Properties predicted by machine learning for materials that may not exist (not simulated directly):

When Bi(0001) on Sr-ended SrZrO3(101) (orthorhombic perovskite structure) is calculated with ML-r²SCAN+rVV10 with HSE06 band edges, the electron barrier is 2.92 eV.